ML estimates for real and hypothetical materials.

Li at the Mg position in orthorhombic MgAu$_2$SiTe$_4$ [Pmn2$_1$] was studied in ML-DD-RSH-CAM (remark: further charges may be stable), where its transition level below conduction band (0/-1) equals 1.2 eV.